Estimates, from a fitted model

Columns: ML-estimated atomic volume Ω [Å³]; ML-estimated melting point [K]; ML-estimated highest phonon frequency [cm⁻¹]; ML-estimated shear modulus μ [GPa]
KCsP2O6: 17.11 1000 1200 14
Ce3Ga4I: 25.3 1600 210 33
DyGeTlSe4: 27.5 1100 280 16
Cr3GeAs: 14.12 1400 320 54
RbNb6I11: 34.1 1000 250 10
BC6Cl4F3N2S: 17.05 410 2100 4.1
Sr2Mn(HSeO3)2(SeO3)2: 14.12 960 1300 22
Nb0.9Co0.1P0.95: 15.46 2100 430 110
Ba(DySe2)2: 28.4 1800 200 28
CdH5C3Cl3O2: 14.01 450 2900 6.4
Te0.9Se0.1H8Sr4O2F4: 14.17 870 2400 18
CeCuS2O: 17.47 1400 550 36
TiPbS2O8: 13.20 1000 1200 32
Mg7V2H8O16: 9.17 1200 2400 49
MnP0.7Si0.3Se3: 23.6 1100 540 18
YbYSe3: 25.9 1700 210 27